# Output of a DFT surrogate for real and hypothetical materials

According to ML-HSE06 on a learned potential's paths, As vacancy diffusion in As2Si5 in No. 12 (ion charge: 3, path: the easiest) has an activation barrier for hopping of 1.11 eV.
At the ML-DFT (r2SCAN) level, Ba4I2O13Si3Sr4 in No. 11 (remark: without LO-TO splitting) shows a highest optical phonon frequency at Γ of 985 1/cm.
At the ML-r²SCAN+rVV10 level, the cubic barium sulfide (100)/rhombohedral LiPb(11-20) interface (remark: this method failed a lab check) shows an ideal work of separation (W_sep) of 0.60 J m⁻².
At the ML-HSE06 with spin–orbit coupling level, Al0.75Ga0.25Sb/AlAs0.3125Sb0.6875 on GaSb(001) (remark: this method failed a lab check) shows a VBO (Al0.75Ga0.25Sb relative to AlAs0.3125Sb0.6875) of 0.22 eV.
According to ML-r²SCAN+rVV10, the rhombohedral gallium oxide (0001)/zinc-blende beryllium telluride (100) interface, lattice match 2 (remark: this method failed a lab check) has an ideal work of separation (W_sep) of 1.87 J m⁻².
At the ML-r²SCAN+rVV10 level, Al2BaS2Te2 in No. 164 (remark: without LO-TO splitting) shows a highest optical phonon frequency at Γ of 526 1/cm.
At the ML-DFT (PBEsol) level, a (0 0 1)-oriented surface of CoMn2Si in No. 139 shows a work function Φ of 4.48 eV.
According to ML-DFT (r2SCAN), ordered CsGa0.5Al0.5Se1.5Te0.5 in No. 15 has an estimated band gap of 2.64 eV.
According to ML-DFT (r2SCAN), Al3NbTi3 in No. 176 has a shear modulus G of 70 GPa.
According to ML-DFT (r2SCAN), the (111) surface of FeCoRh2 in P4/mmm has a γ_surf of 2.21 J m⁻².
According to ML-hybrid DFT (HSE06), Zr on Ga's site in YGaF6 in C2/m (remark: further charges may be stable) has a (+/0) donor level above the valence band of 7.21 eV.
At the ML-DFT (r2SCAN) level, Li4Na2Np3O21Te3 in No. 166 (temperature: 300) shows an isotopically pure average lattice thermal conductivity at 300 K (r2SCAN, BTE) of 3.02 W/(m·K).
At the ML-HSE06 with spin–orbit coupling level, InAs/In0.375Al0.625As on In0.25Al0.75As0.25P0.75(001) (remark: this method failed a lab check) shows a VBO (InAs relative to In0.375Al0.625As) of 0.53 eV.
At the ML-r²SCAN+rVV10 level, the tetragonal InGaAs2(100) [zincblende (110)]/tetragonal potassium tetrachloroplatinate (201) interface, lattice match 2 (remark: this method failed a lab check) shows an ideal work of separation (W_sep) of 0.26 J m⁻².
According to ML-HSE06 on a learned potential's paths, Br migration by the vacancy mechanism in CsBrO3 in R3m (charge: 2, path: the easiest) has an activation barrier for hopping of 0.90 eV.
According to ML-DFT (r2SCAN), As6Ba10O25 in No. 174 has an estimated band gap of 2.43 eV.